Estimated by a model fitted to DFT

Calculations on PtCoO2 (01-12) [R-3m] grown on V3B2 (110) [P4/mbm] with ML-r2SCAN+rVV10 yield a work of separation of 4.64 J/m².
With ML-r2SCAN+rVV10, we obtain for Ir (100) [Fm-3m] grown on WB2 (0001) [P63/mmc] a work of separation of 7.24 J/m².
Calculations on CuAl (001) [C2/m] grown on SrMoO4 (001) [I41/a] with ML-r2SCAN+rVV10 (remark: this method failed a lab check: work of separation) yield a work of separation of 1.07 J/m².
With ML-r2SCAN+rVV10, we obtain for YGe3 (010) [Cmcm] grown on Ag (111) [Fm-3m] a work of separation of 2 J/m².